Mg6Ag5Au in Cmmm, No. 65, (130) face
functional: ML-r2SCAN
work function: 3.90 eV

diniobium nitride in P2/m, No. 10, (10-1) face
functional: ML-r2SCAN
work function: 3.45 eV

Zr2TiMnAlRu3Au in P63/mmc, No. 194, (21-30) face
functional: ML-r2SCAN
work function: 4.05 eV

Cu2MnS3 in P21/m, No. 11, (10-1) face
functional: ML-r2SCAN
work function: 5.69 eV

Sb3OS in R-3, No. 148, (10-14) face
functional: ML-r2SCAN
work function: 4.34 eV

La3Ru2 in I-43m, No. 217, (110) face
functional: ML-r2SCAN
work function: 2.56 eV

HfW2C4 in Pnnm, (011) surface
functional: ML-r2SCAN
work function: 4.61 eV

DySb2Ga3 in Cmcm, No. 63, (010) face
functional: ML-r2SCAN
work function: 4.51 eV

BaMgF in P4/nmm, No. 129, (203) face
functional: ML-r2SCAN
work function: 2.25 eV

TaZnPd2 in P4/mmm, No. 123, (001) face
functional: ML-r2SCAN
work function: 4.12 eV

MnMo3C4 in P-3m1, No. 164, (11-20) face
functional: ML-r2SCAN
work function: 4.37 eV

Mn3PdPt4 in Cmmm, No. 65, (010) face
functional: ML-r2SCAN
work function: 4.75 eV

HfIrSn in P-62m, No. 189, (11-20) face
functional: ML-r2SCAN
work function: 4.24 eV

Ho4GeTe2 in Cmcm, (011) surface
functional: ML-r2SCAN
work function: 3.10 eV

Ta3W in Fm-3m, No. 225, (110) face
functional: ML-r2SCAN
work function: 4.81 eV

Ta5Be2Co6N14 in P63/mmc, No. 194, (10-12) face
functional: ML-r2SCAN
work function: 4.73 eV